Surrogate-model predictions for known or invented materials.

formula & symmetry & method & result \\
\hline
Zn₃TeSe₂ & P3m1 & ML-r2SCAN & estimated energy band gap 1.06 eV \\
Au₄In₂Ga & P3m1 & ML-r2SCAN & formation energy from the elements -0.18 eV per atom \\